Output of a DFT surrogate:

Q: What does ML-r2SCAN+rVV10 give for amorphous Ni51Zr26B23 oxynitride with 11% N (remark: a learned potential made the glass)?
A: The density is 4.81 g/cm³.

Q: What does ML-DFT (r2SCAN) give for amorphous Fe₃₁N₅₅Ni₄Si₁₀ (remark: a learned potential made the glass)?
A: The density is 4.87 g/cm³.

Task: estimate the ML-r2SCAN+rVV10 result for amorphous Ge6Te70Se24 (remark: a learned potential made the glass).
Answer: density 5.37 g/cm³

Q: What does ML-r2SCAN+rVV10 give for amorphous Mg₀.₆Ba₀.₄O (remark: a learned potential made the glass)?
A: The density is 4.37 g/cm³.

Task: estimate the ML-DFT (r2SCAN) result for amorphous Fe47Co28Hf25 (remark: a learned potential made the glass).
Answer: density 10.50 g/cm³

Q: What does ML-r2SCAN+rVV10 give for amorphous Se₆₃Ti₃₇ (remark: a learned potential made the glass)?
A: The density is 4.47 g/cm³.

Task: estimate the ML-r2SCAN+rVV10 result for amorphous Sb23Se10S53Te14 (remark: a learned potential made the glass).
Answer: density 4.11 g/cm³

Q: What does ML-r2SCAN+rVV10 give for amorphous SiBZrCaOxNy (Si:B:Zr:Ca = 63:17:15:5, O:N = 74:26) (remark: a learned potential made the glass)?
A: The density is 2.90 g/cm³.